# ML estimates for possibly hypothetical materials

crystal	space group	method	electronic polarizability [Å³ per formula unit]
BaMnP2O8	No. 12	ML-r2SCAN+U and HSE06	17.0